Surrogate-model predictions

1. I4/mmm Pa(101) on Fm-3m KH(100): ML-predicted r²SCAN+rVV10 (remark: this method failed a lab check: work of separation) work of separation 0.91 J/m²
2. Yb (100) covered by W$_{2}$B (001): ML-predicted r²SCAN+rVV10 work of separation 2.94 J/m²
3. Sr$_{2}$PdO$_{3}$ (001) covered by BP (110): ML-predicted r²SCAN+rVV10 work of separation 0.58 J/m²
4. Fm-3m TiC(100) on I4/mmm Sr2TiO4(001): ML-predicted r²SCAN+rVV10 (remark: this method failed a lab check: work of separation) work of separation 0.77 J/m²
5. P42/mnm RuO2(100) on Fm-3m LuS(100): ML-predicted r²SCAN+rVV10 work of separation 3.54 J/m²
6. BiCuS$_{2}$ (001) covered by TaTe$_{2}$ (20$\bar{1}$): ML-predicted r²SCAN+rVV10 (remark: this method failed a lab check: work of separation) work of separation 0.43 J/m²
7. Ag (111) covered by ScSb (100): ML-predicted r²SCAN+rVV10 work of separation 1.37 J/m²
8. Fd-3m Ge(111) on P-3m1 CaZn2P2(0001): ML-predicted r²SCAN+rVV10 work of separation 1.33 J/m²
9. MnTe (0001) covered by MgAu (110): ML-predicted r²SCAN+rVV10 (remark: this method failed a lab check: work of separation) work of separation 0.66 J/m²
10. Al (111) covered by Nb$_{3}$B$_{4}$ (001): ML-predicted r²SCAN+rVV10 work of separation 3.61 J/m²
11. PdTe$_{2}$ (0001) covered by Be (10$\bar{1}$1): ML-predicted r²SCAN+rVV10 work of separation 1.23 J/m²
12. TbAs (100) covered by MnAs (10$\bar{1}$0): ML-predicted r²SCAN+rVV10 work of separation 1.23 J/m²
13. K(110) on Ti-ended Ti5Si3(0001) (Mn5Si3 structure): ML-predicted r²SCAN+rVV10 (remark: this method has passed no lab check, and failed one on pairs that react) work of separation 0.83 J/m²
14. Ni$_{3}$Sn$_{4}$ (20$\bar{1}$) covered by CuAu$_{3}$ (110): ML-predicted r²SCAN+rVV10 work of separation 2.18 J/m²
15. P4/mmm CuAu(110) on F-43m GaAs(110): ML-predicted r²SCAN+rVV10 (remark: this method failed a lab check: work of separation) work of separation 1.44 J/m²
16. SrMg$_{2}$Bi$_{2}$ (0001) covered by NbFeSb (110): ML-predicted r²SCAN+rVV10 work of separation 1.4 J/m²
17. Fd-3m ZrW2(110) on Fm-3m Cs2PbCl6(100): ML-predicted r²SCAN+rVV10 (remark: this method failed a lab check: work of separation) work of separation 0.87 J/m²
18. P-62m Pd2Si(11-21) on P-3m1 SrZn2P2(0001): ML-predicted r²SCAN+rVV10 (remark: this method failed a lab check: work of separation) work of separation 1.45 J/m²
19. IrGe(001) on a Cu2ZnGeS4(110) substrate: ML-predicted r²SCAN+rVV10 (remark: this method failed a lab check: work of separation) work of separation 1.41 J/m²
20. Fd-3m LuIr2(111) on Fm-3m ScB12(111): ML-predicted r²SCAN+rVV10 work of separation 5.97 J/m²
21. SrMg$_{2}$Bi$_{2}$ (10$\bar{1}$1) covered by Zr$_{5}$Te$_{4}$ (110): ML-predicted r²SCAN+rVV10 (remark: this method failed a lab check: work of separation) work of separation 0.65 J/m²
22. B-ended TaB$_{2}$ (0001) covered by Li (110): ML-predicted r²SCAN+rVV10 (remark: this method has passed no lab check, and failed one on pairs that react) work of separation 3.51 J/m²
23. Ag$_{2}$O (110) covered by Li$_{2}$Te (110): ML-predicted r²SCAN+rVV10 work of separation 1.21 J/m²
24. NbAs (001) covered by V$_{3}$B$_{4}$ (001): ML-predicted r²SCAN+rVV10 work of separation 4.46 J/m²